{"compound": "hexagonal β-CuSCN", "system": "F_S center", "method": "an ML model of the study of a defect (r²SCAN, against HSE06's band edges)", "remark": "further charges may be stable", "defect formation energy at mid-gap under the most favorable growth conditions [eV]": 1.0}
{"compound": "orthorhombic Ag2SeO4(011) on a rhombohedral GeTe(11-20) substrate", "method": "ML-r²SCAN+rVV10 with HSE06 band edges", "valence-band edge of Ag2SeO4 above that of GeTe [eV]": -1.9}
{"compound": "interface of InxAl1−xSb (x = 0.1875) with InxAl1−xSb (x = 0.25) on a (001) In0.125Al0.875Sb substrate", "method": "ML-HSE06+SOC", "remark": "this method failed a lab check", "valence-band edge of In0.1875Al0.8125Sb above that of In0.25Al0.75Sb [eV]": 0.0}
{"compound": "trigonal Mg2Ga2Se4O", "space_group": "No. 164", "system": "(0001) face", "method": "ML-r²SCAN+rVV10", "surface energy σ [J m⁻²]": 0.1}